Ba6Pd2S (barium palladium sulfide) (P21/c) by ML-r2SCAN+rVV10 -> estimated band gap 0.00 eV
HfNbS (I4mm) by ML-DFT-r2SCAN -> estimated band gap 0.00 eV
Y4AlCo2Te7 (yttrium aluminum cobalt telluride) (P63/mmc) by ML-DFT-r2SCAN -> estimated band gap 0.00 eV
LiScIrP (lithium scandium iridium phosphide) (F-43m) by ML-DFT-r2SCAN -> estimated band gap 0.39 eV